Machine-learning estimates, not calculations

{"compound": "wurtzite GaN", "space_group": "P63mc", "system": "Ge_Ga-Nb_Ga complex", "method": "ML-predicted HSE06", "binding energy (positive if they attract) (Ge_Ga(+1) + Nb_Ga(+1) → Ge_Ga–Nb_Ga(+2)) [eV]": -0.38}
{"compound": "h-BN", "system": "C_B-Sc_B complex", "method": "estimated HSE06", "remark": "shallow levels aren't counted", "CBM-referenced depth of ε(+1/0) [eV]": 1.9}
{"compound": "rutile TiO2", "system": "complex of substitutional Be on the Ti sublattice and Sc in place of one Ti atom", "method": "surrogate HSE06", "complex binding energy, Be_Ti(-2) + Sc_Ti(-1) → Be_Ti–Sc_Ti(-3) [eV]": -0.05}
{"compound": "zinc-blende GaP", "space_group": "F-43m", "system": "interstitial Fe next to interstitial H", "method": "surrogate HSE06", "remark": "shallow levels aren't counted", "ε(+1/0) above the valence band maximum [eV]": 0.76}
{"compound": "rock-salt MgO", "system": "Re atom at an interstitial site in the +1 charge state", "method": "ML-HSE06", "migration barrier [eV]": 1.41}
{"compound": "wurtzite zinc(II) oxide", "system": "pair made of K in an interstitial position and vanadium in an interstitial position", "method": "ML-predicted HSE06 hybrid DFT", "binding energy (positive if they attract) (K_i(+1) + vanadium_i(+2) → K_i–vanadium_i(+3)) [eV]": -0.8}
{"compound": "InGaZnO4", "space_group": "P2/m", "system": "Al substituting for In and one Ge atom in place of a host Zn atom on neighbouring sites, an ordered alloy", "method": "ML-predicted HSE06", "binding energy (attraction positive) for Al_In(0) + Ge_Zn(+2) → Al_In–Ge_Zn(+2) [eV]": 0.01}
{"compound": "SiC", "space_group": "F-43m", "system": "sulfur hopping via vacancies, 3C, on C's site, paired with a vacancy of C, charge +2", "method": "estimated r2SCAN", "diffusion barrier [eV]": 5.26}
{"compound": "diamond (C)", "system": "Sn_C substitution paired with Ti in place of one C atom", "method": "ML-predicted HSE06", "remark": "shallow levels aren't counted", "+1/0 level below the conduction band minimum [eV]": 2.4}
{"compound": "germanium", "system": "Pd on Ge's site next to interstitial H", "method": "surrogate HSE06", "remark": "shallow levels aren't counted", "location of ε(0/-1) above the valence band edge [eV]": 0.32}
{"compound": "HfO2", "space_group": "Pca21", "system": "Re_Hf-Co_i pair", "method": "ML-predicted HSE06", "remark": "shallow levels aren't counted", "ε(+3/+2) measured down from the conduction band edge [eV]": 3.54}
{"compound": "silicon", "system": "extra, interstitial Cr atom beside Be in place of one Si atom", "method": "surrogate HSE06", "binding energy (positive if they attract) (between neutral defects) [eV]": 2.73}